Surrogate-model predictions

Formula	Space group	System	Method	Migration barrier [eV]
In2O3	-	interstitial Cr atoms, q = +1, bixbyite	ML-r2SCAN	0.79
zirconium dioxide	P2_1/c	vanadium interstitial migration, monoclinic, 4+ charge state	ML-r2SCAN meta-GGA	2.29